Neither calculated nor measured, every value below is a machine-learned model's estimate of what the named method would find. Some random noise has been added.

Based on surrogate r2SCAN, the work of separation for the TiAl(101)/fluorite-type CaF2(111) interface after the addition of a sheet density of 5.9e14 O atoms per cm² (remark: not checked against measurements) is estimated at about 0.5 J/m2.
Modelling K(110) bonded to Hf-ended aluminium diboride-type HfB2(0001) with F at 2.00 monolayer coverage in between (remark: this method has passed no lab check, and failed one on pairs that react) with surrogate r2SCAN+rVV10, one finds that the relaxed adhesion energy (work per area to split the interface, minimized over which surface keeps the impurity) is 0.7 J/m2.
In this work, the relaxed work of separation (impurity left on the energetically preferred surface) for the Cr(110)-on-baddeleyite-type HfO2(-111) interface carrying F at 3/4 monolayer coverage (remark: this method failed a lab check: a work of adhesion's change between two substrates) at the surrogate r2SCAN+rVV10 level is 0.7 J/m².
Surrogate r2SCAN+rVV10 separation energy per unit area (after relaxation, impurity kept on the side that minimizes the energy) for the CuAu(101)/FeB-type TiSi(210) stack with an amount of C equivalent to 0.41 ML between the layers (remark: this method has passed no lab check, and failed one on pairs that react): 2.1 J/m².
For the Cu(111)/β-gallia-type Ga2O3(100) junction incorporating Al at 0.30 monolayer coverage (remark: not checked against measurements), the interfacial work of separation at the surrogate r2SCAN level of theory is 1.8 J/m².
With exchange and correlation described by surrogate r2SCAN, the relaxed interfacial work of separation for the interface between In(101) and tetragonal zirconia-type HfO2(101) containing O at 0.92 monolayer coverage (remark: not checked against measurements) is about 1.17 J/m2.
Method: surrogate r2SCAN; property: film-substrate work of separation (including relaxation, with the impurity remaining on the surface where it is more stable); structure: Sc(0001) on TaN-ended Ta2N(11-21) (ε-Fe2N structure) with Al at a coverage of 1.00 ML where the two meet (remark: not checked against measurements); value: 3.6 J/m2.
The surrogate r2SCAN result for the work of separation after relaxation of Ag(111)/tugarinovite-type MoO2(010) with 0.27 ML of Mg between film and substrate (remark: not checked against measurements) is 1.1 J/m².
Based on surrogate r2SCAN, the film-substrate work of separation (including relaxation, with the impurity remaining on the surface where it is more stable) for Pt(001) on Re-ended rhenium diboride-type ReB2(0001) with a sheet density of 1.4e15 B atoms per cm² where the two meet (remark: not checked against measurements) is estimated at 4.0 J/m2.
The entry for Cu(111) in contact with orthorhombic perovskite-type LaGaO3(100) across an interface containing B at 0.64 monolayer coverage (remark: not checked against measurements) records the surrogate r2SCAN work of separation after relaxation as about 1.7 J/m2.
Question: For Co(0001) on rhombohedral oxyfluoride-type YOF(0001) with H at 9.4 atoms per nm² between them (remark: this method failed a lab check: a work of adhesion's change between two substrates), what is the relaxed work of adhesion in surrogate r2SCAN+rVV10? Answer: about 0.41 J/m2.
Density functional theory with surrogate r2SCAN+rVV10 puts the work of separation (relaxed separated slabs minus the joined interface, per unit area, with the impurity on its preferred side) for Hf(0001) on FeSi-type CoSi(001) with C at 11.5 atoms per nm² trapped beneath the film (remark: this method has passed no lab check, and failed one on pairs that react) at 2.1 J/m2.
For an overlayer of Pd(111) on BeAl2O4(100) (olivine structure) with 5.5e14 atoms/cm² of Cl at the buried interface (remark: this method failed a lab check: a work of adhesion's change between two substrates), the surrogate r2SCAN+rVV10 relaxed work of separation is about 0.85 J/m².
Evaluating the work of separation after relaxation for an overlayer of Nb(110) on tetragonal zirconia-type HfO2(101) with 1.5 atoms of Si per square nanometre at the buried interface (remark: not checked against measurements) with surrogate r2SCAN gives about 1.62 J/m2.
Surrogate r2SCAN+rVV10 puts the work of adhesion (energy per area to part the interface into relaxed surfaces, leaving the impurity where the energy is lower) for a layer of Cu3Au(111) on a substrate of IrO2(101) (rutile structure) with Mg impurities at 8.2e14 cm⁻² sandwiched between them (remark: this method has passed no lab check, and failed one on pairs that react) at about 1.5 J/m².
In the case of the W(110)/TaN(110) (rock salt structure) boundary decorated with P at an areal density of 3.7 nm^-2 (remark: this method has passed no lab check, and failed one on pairs that react), the relaxed separation work (lower of the values for leaving the impurity on the film or on the substrate) from surrogate r2SCAN+rVV10 is 3.3 J/m².
